B-terminated aluminium diboride-type ScB2(11−21) covered by Os(0001) was studied in ML-r²SCAN+rVV10 (remark: this method failed a lab check), where its W_sep equals 5.00 J/m^2.

Within ML-r²SCAN with hybrid band edges, the a-Zr0.9Zn0.1O1.9/4H-SiC interface (remark: a learned potential made the glass; this method failed a lab check) is found to have a CBO (Zr0.9Zn0.1O1.9 − 4H-SiC) of 0.33 eV.

ZrN on InAs(110) was studied in ML-r2SCAN, where its γ_int equals 1.43 J/m^2.

Mo2HfMnZn2Ba6O18 in #71 was studied in ML-r²SCAN+U, where its modulus of rigidity (G) equals 74 GPa.

ZnO(10-10) with a ScRh3 overlayer was studied in ML-r²SCAN with HSE06 band edges (remark: this method failed a lab check), where its electron injection barrier equals -0.28 eV.

RhZr7LaC8 in #216 was studied in ML-r2SCAN, where its resistivity ρ at 300 K equals 78 μΩ cm.

GaAgGeS4 in #4 was studied in ML-HSE06 with spin-orbit coupling, where its predicted band gap equals 2.99 eV.

amorphous Ni67Zr17Ge16 was studied in ML-r2SCAN (remark: a learned potential made the glass), where its formation energy per atom (E_form) equals -0.33 eV atom⁻¹.

Within ML-r2SCAN, InAlP2(001) with a ZrGe2 overlayer is found to have a γ_int of -0.08 J/m^2.

Rb2K2GeO4 in #2 was studied in ML-r2SCAN, where its electronic dielectric constant equals 2.64.

Within ML-r2SCAN, amorphous Si-Y-Ta-O (cation ratio Si:Y:Ta = 55:35:10) (remark: a learned potential made the glass) is found to have a predicted band gap including tail states of 4.29 eV.

Within ML-r²SCAN+rVV10, amorphous gallium-tellurium-selenium (16 at.% Ga, 52 at.% Te and 32 at.% Se) (remark: a learned potential made the glass) is found to have a density (d) of 5.25 g/cm3.